Values estimated by a neural network

Within ML-r²SCAN, quasi-harmonic to first order, In2Tl3Al5O14 (space group Cmmm, orthorhombic) is found to have a mean linear thermal expansion at 300 K by r2SCAN of 5.9 10⁻⁶/K.